Task: estimate the ML-r²SCAN+rVV10 with HSE06 band edges result for a film of RuAl(110) on Li3PO4(110) (lithiophosphate structure).
Answer: electron barrier 4.46 eV

Task: estimate the ML-r²SCAN+rVV10 with HSE06 band edges result for a film of K(110) on CuAlO2(01−12) (delafossite structure).
Answer: electron barrier 0.62 eV

Q: What does ML-r²SCAN+rVV10 with HSE06 band edges give for a film of Os(0001) on ZnWO4(010) (wolframite structure)?
A: The electron barrier is 0.61 eV.

Task: estimate the ML-r²SCAN+rVV10 with HSE06 band edges result for a film of Ni(111) on Y2Si2O7(110) (thortveitite structure).
Answer: electron barrier 2.59 eV

Q: What does ML-r²SCAN+rVV10 with HSE06 band edges give for a film of In(101) on LaScO3(001) (orthorhombic perovskite structure)?
A: The electron barrier is 2.22 eV.

Q: What does ML-r²SCAN+rVV10 with HSE06 band edges give for a film of Os(0001) on AlF3(11−20) (rhombohedral trifluoride structure)?
A: The electron barrier is 2.42 eV.

Q: What does ML-r²SCAN+rVV10 with HSE06 band edges give for a film of Rh(111) on Ga2O3(0001) (corundum structure)?
A: The electron barrier is 2.14 eV.

Task: estimate the ML-r²SCAN+rVV10 with HSE06 band edges result for a film of Ru(0001) on KMgF3(110) (cubic perovskite structure).
Answer: electron barrier 3.57 eV

Q: What does ML-r²SCAN+rVV10 with HSE06 band edges give for a film of Al3Sc(111) on K-terminated KMgF3(001) (cubic perovskite structure)?
A: The electron barrier is 3.74 eV.

Q: What does ML-r²SCAN+rVV10 with HSE06 band edges give for Ni(111) on MgAl2O4(001) (spinel structure)?
A: The electron barrier is 3.33 eV.

Q: What does ML-r²SCAN+rVV10 with HSE06 band edges give for a film of Ni(111) on MgWO4(010) (wolframite structure)?
A: The electron barrier is 0.80 eV.

Q: What does ML-r²SCAN+rVV10 with HSE06 band edges give for a film of Pd(001) on SiC(10−10) (4H structure)?
A: The electron barrier is 1.95 eV.

Q: What does ML-r²SCAN+rVV10 with HSE06 band edges give for Cr(110) on LaScO3(100) (orthorhombic perovskite structure)?
A: The electron barrier is 1.45 eV.

Task: estimate the ML-r²SCAN+rVV10 with HSE06 band edges result for a film of Sn(100) on LiF(110) (rock salt structure).
Answer: electron barrier 6.11 eV

Q: What does ML-r²SCAN+rVV10 with HSE06 band edges give for a film of Ir(111) on TeO2(101) (paratellurite structure)?
A: The electron barrier is 2.00 eV.

Q: What does ML-r²SCAN+rVV10 with HSE06 band edges give for a film of Ag(111) on LiYF4(112) (scheelite structure)?
A: The electron barrier is 4.11 eV.